## Zn4P6N12S [#217], fluorine substituting for sulfur (F_S)
ML-DFT-HSE06 results
remark: further charges may be stable
(−/0) charge transition level above the VBM: 4.04 eV

## Sr3Au2Bi2 [#71], (112) surface
ML-DFT-r2SCAN results
electron work function: 3.41 eV

## InNbO2F2 [Pca21]
ML-r²SCAN+rVV10 results
m_h: 1.68 m_0

## HgMgS (Hg content 6.25%)/In0.25Al0.75As0.1875P0.8125 on ZnSe0.9375Te0.0625(110)
ML-HSE06+SOC results
remark: this method failed a lab check
conduction band offset of the second layer with respect to the first layer: 0.00 eV

## CaBiZnVO6 [P21], at 300 K
ML-DFT-r2SCAN results
isotope-pure lattice thermal conductivity (LTC): 1.83 W m-1 K-1

## film of Au(111) on Ti2N(110), coincidence cell 2
ML-r²SCAN+rVV10 results
remark: this method failed a lab check
work of separation: 4.16 J m-2

## LiSrCaMg2AlN4 [#12]
ML-r²SCAN, quasi-harmonic to first order results
r²SCAN orientation-averaged coefficient of linear thermal expansion at 300 K: 10.7 10⁻⁶/K

## BeCdTe2 [P3m1], (11-20) surface
ML-r²SCAN+rVV10 results
ionization energy: 5.45 eV

## Ce4Mo8Si8C3 [#123], (101) surface
ML-DFT-r2SCAN results
surface energy σ: 1.93 J m-2

## glassy Si0.42Al0.3La0.28O1.71
ML-r²SCAN with HSE06's shift results
remark: a learned potential made the glass; this method failed a lab check
predicted Tauc bandgap E_g: 6.47 eV

## film of Sm2O2S(01-11) on Ge(111), coincidence cell 2
ML-r²SCAN+rVV10 with HSE06 band edges results
remark: 4f levels left out
valence band offset of the film with respect to the substrate: -2.54 eV

## KNbO3/Ba0.5Sr0.5GeO3 on LaAl0.75Sc0.25O3(001)
an ML model of a dielectric-dependent hybrid+SOC results
remark: this method failed a lab check
conduction band offset of the second layer with respect to the first layer: -0.97 eV

## PdSnF6 [#15], (10-1) surface
ML-r²SCAN+rVV10 results
ionization energy: 8.36 eV

## Be5Au contact to InAlP2(001)
ML-DFT-r2SCAN results
interfacial energy: 0.74 J m-2

## SrZnNiO3 [#12]
ML-DFT-r2SCAN results
electronic contribution to the dielectric constant: 4.64

## Zn2Ir5Si [Pmm2]
ML-DFT-r2SCAN results
predicted E_g: 0.00 eV